Crystal & Symmetry & Method & Bulk/shear modulus ratio \\
\hline
Y3Ga4Zn & R-3m, No. 166 & ML-r2SCAN & 1.8 \\